Surrogate-model predictions

| Compound | Theory | Remark | Work of separation [J/m²] |
|---|---|---|---|
| rhombohedral barium hexafluorosilicate (10-10) with a tetragonal tungsten disilicide (001) overlayer | ML-estimated r2SCAN+rVV10 | this method failed a lab check: work of separation | 0.37 |